{"formula": "MgZn2Se3 (magnesium zinc selenide)", "sg": "Cc", "case": "for T = 300 K", "xc": "ML-r²SCAN+rVV10", "lattice thermal conductivity κ_l in the absence of isotopic disorder [W m⁻¹ K⁻¹]": 12}
{"formula": "Al8Zn3HgSe3S11", "sg": "P1", "case": "for T = 300 K", "xc": "ML-r2SCAN meta-GGA", "lattice thermal conductivity κ_l in the absence of isotopic disorder [W m⁻¹ K⁻¹]": 3.2}
{"formula": "thallium calcium bromide", "sg": "P3m1", "case": "temperature: 300", "xc": "ML-r2SCAN meta-GGA", "κ_L (avg., isotopically pure, 300 K, r2SCAN-BTE) [W m⁻¹ K⁻¹]": 0.5}
{"formula": "ordered CdTe0.75Se0.25", "sg": "Pmm2", "case": "for T = 300 K", "xc": "ML-r²SCAN+rVV10", "lattice thermal conductivity κ_l in the absence of isotopic disorder [W m⁻¹ K⁻¹]": 4}
{"formula": "Sc2InGa3Si3N10", "sg": "P-3m1", "case": "for T = 300 K", "xc": "ML-r2SCAN meta-GGA", "lattice thermal conductivity κ_l in the absence of isotopic disorder [W m⁻¹ K⁻¹]": 46}
{"formula": "CsFeWO4BrCl", "sg": "P-1", "xc": "ML-r2SCAN meta-GGA", "κ_L (avg., isotopically pure, 300 K, r2SCAN-BTE) [W m⁻¹ K⁻¹]": 0.7}
{"formula": "Tl2CuCdScTe4", "sg": "P3m1", "case": "temperature: 300", "xc": "ML-r2SCAN meta-GGA", "κ_L (avg., isotopically pure, 300 K, r2SCAN-BTE) [W m⁻¹ K⁻¹]": 0.6}
{"formula": "K2Ca2Ge5O13", "sg": "P-1", "xc": "ML-r2SCAN meta-GGA", "κ_L (avg., isotopically pure, 300 K, r2SCAN-BTE) [W m⁻¹ K⁻¹]": 1.3}
{"formula": "Y3BiO7 (yttrium bismuth oxide)", "sg": "Cmcm", "xc": "ML-r2SCAN meta-GGA", "κ_L (avg., isotopically pure, 300 K, r2SCAN-BTE) [W m⁻¹ K⁻¹]": 2.6}
{"formula": "Rb3GeO3(NH2)", "sg": "C2/c", "case": "for T = 300 K", "xc": "ML-r2SCAN meta-GGA", "lattice thermal conductivity κ_l in the absence of isotopic disorder [W m⁻¹ K⁻¹]": 1.0}
{"formula": "Sr3O2Cl4", "sg": "P2_1/c", "case": "for T = 300 K", "xc": "ML-r²SCAN+U", "lattice thermal conductivity κ_l in the absence of isotopic disorder [W m⁻¹ K⁻¹]": 1.1}
{"formula": "manganese sulphate", "sg": "C2/m", "case": "for T = 300 K", "xc": "ML-r²SCAN+rVV10", "lattice thermal conductivity κ_l in the absence of isotopic disorder [W m⁻¹ K⁻¹]": 2.3}
{"formula": "ZrOSe", "sg": "P2_13", "case": "for T = 300 K", "xc": "ML-r2SCAN meta-GGA", "lattice thermal conductivity κ_l in the absence of isotopic disorder [W m⁻¹ K⁻¹]": 9}
{"formula": "MgMnP2O7", "sg": "C2", "case": "for T = 300 K", "xc": "ML-r²SCAN+U", "lattice thermal conductivity κ_l in the absence of isotopic disorder [W m⁻¹ K⁻¹]": 2.4}
{"formula": "K2Ta4O11", "sg": "C2/m", "xc": "ML-r2SCAN meta-GGA", "κ_L (avg., isotopically pure, 300 K, r2SCAN-BTE) [W m⁻¹ K⁻¹]": 2.6}
{"formula": "Li2HgGeTe4", "sg": "I-42m", "case": "temperature: 300", "xc": "ML-r2SCAN meta-GGA", "κ_L (avg., isotopically pure, 300 K, r2SCAN-BTE) [W m⁻¹ K⁻¹]": 1.5}
{"formula": "La3NbO7 (lanthanum niobium oxide)", "sg": "P-1", "case": "for T = 300 K", "xc": "ML-r2SCAN meta-GGA", "lattice thermal conductivity κ_l in the absence of isotopic disorder [W m⁻¹ K⁻¹]": 2.4}
{"formula": "K4Mg7Sn6Sb10 (potassium magnesium tin antimonide)", "sg": "R3c", "case": "temperature: 300", "xc": "ML-r2SCAN meta-GGA", "κ_L (avg., isotopically pure, 300 K, r2SCAN-BTE) [W m⁻¹ K⁻¹]": 0.6}
{"formula": "ordered MgS0.5Se0.5", "sg": "P-4m2", "xc": "ML-r2SCAN meta-GGA", "κ_L (avg., isotopically pure, 300 K, r2SCAN-BTE) [W m⁻¹ K⁻¹]": 22}
{"formula": "K2Cd3Te4 (potassium cadmium telluride)", "sg": "Ibam", "case": "for T = 300 K", "xc": "ML-r2SCAN meta-GGA", "lattice thermal conductivity κ_l in the absence of isotopic disorder [W m⁻¹ K⁻¹]": 0.4}
{"formula": "Ba5Zr2Se3S7", "sg": "Pc", "case": "at 300 K", "xc": "ML-r²SCAN+rVV10", "lattice thermal conductivity κ_l in the absence of isotopic disorder [W m⁻¹ K⁻¹]": 0.8}
{"formula": "Ba3SrPtBi2 intermetallic", "sg": "Immm", "case": "temperature: 300", "xc": "ML-r²SCAN+rVV10", "κ_L (avg., isotopically pure, 300 K, r2SCAN-BTE) [W m⁻¹ K⁻¹]": 0.6}
{"formula": "Ca3Al2Sb4 (calcium aluminum antimonide)", "sg": "C2/c", "case": "temperature: 300", "xc": "ML-r²SCAN+rVV10", "κ_L (avg., isotopically pure, 300 K, r2SCAN-BTE) [W m⁻¹ K⁻¹]": 1.3}
{"formula": "Zn3Fe2O7", "sg": "Cmc21", "case": "at 300 K", "xc": "ML-r²SCAN+U", "lattice thermal conductivity κ_l in the absence of isotopic disorder [W m⁻¹ K⁻¹]": 3.2}